Machine-learning estimates, not calculations

- C2/c Cu6Sn5(100) on Pm-3m LaPb3(110): estimated r2SCAN+rVV10 work of separation 1.54 J/m²
- Re(0001) covered by NbSi2(10-10): estimated r2SCAN+rVV10 work of separation 4.36 J/m²
- I4/m Ta4N5(001) on Fm-3m Rh(111): estimated r2SCAN+rVV10 work of separation 3.77 J/m²
- Sc2C(01-11) covered by Ca(110): estimated r2SCAN+rVV10 work of separation 1.23 J/m²
- SrHg(100) covered by WC(11-20): estimated r2SCAN+rVV10 work of separation 2.17 J/m²
- tetragonal BaTiO3(210) covered by BaTe3(101): estimated r2SCAN+rVV10 work of separation 0.96 J/m²
- P6/mmm ThIr5(10-10) on Pnma TiSi(001): estimated r2SCAN+rVV10 work of separation 4.32 J/m²
- WSe2(0001) covered by TaIr3(111): estimated r2SCAN+rVV10 (remark: this method failed a lab check: work of separation) work of separation 1.37 J/m²
- P-6m2 ZrTe(10-11) on Pnma GdGaO3(100): estimated r2SCAN+rVV10 (remark: this method failed a lab check: work of separation) work of separation 1.92 J/m²
- Ag(111)/BeAl2O4(101) stack: estimated r2SCAN+rVV10 (remark: this method failed a lab check: a work of adhesion's change between two substrates) work of separation 0.81 J/m²
- ZrAl3(001) covered by NbRu(110): estimated r2SCAN+rVV10 work of separation 3.91 J/m²
- MnPt(110) covered by Cr3C2(001): estimated r2SCAN+rVV10 work of separation 4.23 J/m²
- Fm-3m Pb(111) on C2/m CuAl(001): estimated r2SCAN+rVV10 work of separation 1.82 J/m²
- NdPO4(010) covered by Sr2B2O5(100): estimated r2SCAN+rVV10 work of separation 0.79 J/m²
- Ta2C(0001) covered by AuSn(0001): estimated r2SCAN+rVV10 work of separation 3.48 J/m²
- Pb(001)/quartz-type SiO2(0001) stack: estimated r2SCAN+rVV10 (remark: this method failed a lab check: a work of adhesion's change between two substrates) work of separation 0.27 J/m²
- TiAl(101)/TiAl-terminated Ti3AlC(001) stack: estimated r2SCAN+rVV10 (remark: this method has passed no lab check, and failed one on pairs that react) work of separation 3.11 J/m²
- NaInS2(10-14) covered by V3Ge(110): estimated r2SCAN+rVV10 (remark: this method failed a lab check: work of separation) work of separation 2.28 J/m²
- CuInSe2(110) covered by SrTl(110): estimated r2SCAN+rVV10 (remark: this method failed a lab check: work of separation) work of separation 1.35 J/m²
- Li(110) covered by PtSb(10-11): estimated r2SCAN+rVV10 work of separation 2.38 J/m²
- CaNb2O4(010) covered by CuSe2(010): estimated r2SCAN+rVV10 (remark: this method failed a lab check: work of separation) work of separation 1.38 J/m²
- Fm-3m RbI(100) on P43212 SiO2(001): estimated r2SCAN+rVV10 work of separation 0.98 J/m²
- P63/mmc Os(0001) on Pm-3n V3Sn(100): estimated r2SCAN+rVV10 work of separation 4.77 J/m²
- V2GaC(0001) covered by Fe3Al(110): estimated r2SCAN+rVV10 work of separation 5.19 J/m²
- RuAl(110)/WSi2(101) stack: estimated r2SCAN+rVV10 (remark: this method has passed no lab check, and failed one on pairs that react) work of separation 4.03 J/m²
- Ir2Si(100) covered by ThTe(110): estimated r2SCAN+rVV10 work of separation 3.85 J/m²
- Bi2Te3(0001) covered by NbRh3(100): estimated r2SCAN+rVV10 (remark: this method failed a lab check: work of separation) work of separation 2.57 J/m²
- Pmmn Cu3Sn(001) on Fm-3m MgO(100): estimated r2SCAN+rVV10 (remark: this method failed a lab check: work of separation) work of separation 0.51 J/m²
- ThCu2P2(10-11) covered by LaMg(110): estimated r2SCAN+rVV10 (remark: this method failed a lab check: work of separation) work of separation 1.59 J/m²
- I41/amd MoB(001) on R-3m Ba3Nb2O8(01-12): estimated r2SCAN+rVV10 (remark: this method failed a lab check: work of separation) work of separation 0.89 J/m²
- NdHg(110) covered by Fe(100): estimated r2SCAN+rVV10 work of separation 2.71 J/m²
- CsCl(100) covered by PrH2(110): estimated r2SCAN+rVV10 (remark: this method failed a lab check: work of separation) work of separation 0.41 J/m²